The numbers that follow are not calculations or measurements: all are machine-learned estimates of what the specified method would give. Some random noise has been added.

Next is a sulfur–zirconium defect pair (S_O–Zr_i) in anatase TiO2, where estimated HSE06 hybrid DFT puts the binding energy (positive if they attract) (between neutral defects) at 0.85 eV.
For the aluminum–arsenic complex (Al<sub>i</sub>–As<sub>W</sub>) in tungstenite (WS<sub>2</sub>) (P6<sub>3</sub>/mmc), we find the estimated HSE06 hybrid DFT complex binding energy (isolated defects minus complex) for neutral defects to be 2.38 eV.
Turning to the Ru-As pair (Ruᵢ–As_O) in hexagonal La₂O₃ (No. 164), the estimated HSE06 hybrid DFT association energy (> 0 is attractive) for neutral pair from neutral constituents amounts to 2.95 eV.
Within the estimated HSE06 hybrid DFT approximation, the E_b (positive if bound) for neutral defects for Te-site Br complexed with interstitial Pd in zincblende CdTe (F-43m, No. 216) takes the value 0.65 eV.
In estimated HSE06 hybrid DFT, the Eb (neutral defects, positive if bound) associated with interstitial Ru next to interstitial Ti in rutile TiO2 (P42/mnm) is about -1.1 eV.
Checked the estimated HSE06 hybrid DFT E_bind for neutral defects (positive if bound) for the vanadium interstitial next to Pd at the W position in 2H-WSe₂ and got 3.3 eV.
